Estimated by a model fitted to DFT

## Cmcm Nb2B3(010) on P-3m1 Sc2C(01-11)
surrogate r²SCAN+rVV10 results
W<sub>sep</sub>: 4.13 J m⁻²

## PtCoO<sub>2</sub> (0001) (R-3m) on top of MgF<sub>2</sub> (110) (P4<sub>2</sub>/mnm)
surrogate r²SCAN+rVV10 results
remark: this method failed a lab check: work of separation
W<sub>sep</sub>: 1.27 J m⁻²

## LuMg (110) (Pm-3m) on top of HoHg (111) (Pm-3m)
surrogate r²SCAN+rVV10 results
W<sub>sep</sub>: 2.21 J m⁻²

## HfGeTe<sub>4</sub> (010) (Cmc2<sub>1</sub>) on top of InGaN<sub>2</sub> (100) (Pmc2<sub>1</sub>) [wurtzite (11-20)]
surrogate r²SCAN+rVV10 results
W<sub>sep</sub>: 0.43 J m⁻²

## Imm2 Cu2SnTe3(010) on Fm-3m Ni(110)
surrogate r²SCAN+rVV10 results
W<sub>sep</sub>: 2.48 J m⁻²

## YRh<sub>2</sub> (110) (Fd-3m) on top of Ru (0001) (P6<sub>3</sub>/mmc)
surrogate r²SCAN+rVV10 results
W<sub>sep</sub>: 3.91 J m⁻²

## Pm-3m NiAl(111) on F-43m GaP(111)A
surrogate r²SCAN+rVV10 results
remark: this method failed a lab check: work of separation
W<sub>sep</sub>: 3.11 J m⁻²

## MoSi<sub>2</sub> (101) (I4/mmm) on top of Pd<sub>7</sub>Se<sub>4</sub> (010) (P2<sub>1</sub>2<sub>1</sub>2)
surrogate r²SCAN+rVV10 results
W<sub>sep</sub>: 2.78 J m⁻²

## Pm-3m ScPt3(100) on I4/mmm NbGa3(001)
surrogate r²SCAN+rVV10 results
W<sub>sep</sub>: 5.05 J m⁻²

## TaN (10-10) (P-6m2) on top of TiGa<sub>3</sub> (112) (I4/mmm)
surrogate r²SCAN+rVV10 results
W<sub>sep</sub>: 1.69 J m⁻²

## Au (100) (Fm-3m) on top of Ag<sub>2</sub>F (10-10) (P-3m1)
surrogate r²SCAN+rVV10 results
W<sub>sep</sub>: 1.81 J m⁻²

## BaSrTi<sub>2</sub>O<sub>6</sub> (100) (I4mm) [perovskite (110)] on top of CaSnO<sub>3</sub> (10-14) (R-3)
surrogate r²SCAN+rVV10 results
W<sub>sep</sub>: 1.66 J m⁻²